Surrogate-model predictions for real and hypothetical materials.

| compound | space group | case | theory | surface energy [J/m2] |
|---|---|---|---|---|
| Zn₂HfNb | P4/mmm, #123 | (0 0 1)-oriented surface | ML-r²SCAN | 1.97 |
| Rh₂DyB₂C | I4/mmm, #139 | (0 0 1)-oriented surface | ML-r²SCAN | 1.96 |
| In₁₂Se | Im3̄, #204 | (3 2 1)-oriented surface | ML-r²SCAN | 0.37 |
| YLaSb₆O₁₂ | P6₃mc, #186 | (101̄0)-oriented surface | ML-r²SCAN+rVV10 | 0.49 |
| CuTi6N4 | Cmcm | (001) surface | ML-r²SCAN | 2.22 |
| AsPS₅ | P2₁2₁2₁, #19 | (0 1 0)-oriented surface | ML-r²SCAN+rVV10 | 0.14 |
| AgAl2GaS4 | I-42m | (102) surface | ML-r²SCAN+rVV10 | 0.62 |
| In₃Cu₂K | P6/mmm, #191 | (213̄0)-oriented surface | ML-r²SCAN+rVV10 | 0.70 |
| Ba3Pt2P3 | Cmcm | (010) surface | ML-r²SCAN | 0.53 |
| Mo9Ta7N24 | Pm | (10-1) surface | ML-r²SCAN | 2.26 |
| Y₂CaTe₂P₂ | P2/m, #10 | (1 1 1)-oriented surface | ML-r²SCAN+rVV10 | 0.63 |
| MgZr2Cu6 | P6/mmm | (20-21) surface | ML-r²SCAN | 1.65 |
| NbZr₁₅O₃₂ | I222, #23 | (0 0 1)-oriented surface | ML-r²SCAN | 1.39 |
| Zn₃Pt₁₂V | P4/mmm, #123 | (2 0 1)-oriented surface | ML-r²SCAN | 1.85 |
| ZrGeO₄ (zirconium orthogermanate) | P4̄2₁m, #113 | (1 0 0)-oriented surface | ML-r²SCAN+rVV10 | 1.20 |
| PtSi4F12 | I-43m | (310) surface | ML-r²SCAN+rVV10 | 0.13 |
| Nb₃Sc | P6₃/mmc, #194 | (101̄2)-oriented surface | ML-r²SCAN | 1.94 |
| Ag₆Ge₄Si₆As₁₂S | I4̄3m, #217 | (1 0 0)-oriented surface | ML-r²SCAN | 0.82 |
| Cu₄SrAs₃ | P4/mmm, #123 | (2 1 1)-oriented surface | ML-r²SCAN | 0.59 |
| W₈Co₃Bi₄NaO₃₂ | P1̄, #2 | (0 1 3)-oriented surface | ML-r²SCAN | 0.57 |
| PbLiF₃ | R3c, #161 | (112̄0)-oriented surface | ML-r²SCAN | 0.50 |
| SnHfSi | Cmcm, #63 | (1 3 1)-oriented surface | ML-r²SCAN | 1.06 |
| Pt₃Sn₉CaBa₂ | P4̄2m, #111 | (1 1 2)-oriented surface | ML-r²SCAN | 0.62 |
| ZnZr₃ | Pm3̄n, #223 | (3 1 0)-oriented surface | ML-r²SCAN | 1.82 |
| InSiGeP | R3m, #160 | (112̄6)-oriented surface | ML-r²SCAN+rVV10 | 1.12 |
| Ga₆B | P1, #1 | (1 1̄ 0)-oriented surface | ML-r²SCAN | 0.67 |
| CdCe₂N₂S₂ | P4₂/nmc, #137 | (0 0 1)-oriented surface | ML-r²SCAN | 0.56 |
| MnCr2SnO6 | R3 | (10-17) surface | ML-r²SCAN+U | 1.51 |
| Zn₂Ni₁₅Sr₂ | R3̄m, #166 | (101̄7)-oriented surface | ML-r²SCAN | 1.60 |
| Sc₂BaSe₄ | Pnma, #62 | (2 1 0)-oriented surface | ML-r²SCAN+rVV10 | 0.72 |
| In₄Co₂Tc | I4̄2m, #121 | (0 0 1)-oriented surface | ML-r²SCAN | 1.07 |
| Bi₃O₇As | P2₁/c, #14 | (1 0 1̄)-oriented surface | ML-r²SCAN+rVV10 | 0.54 |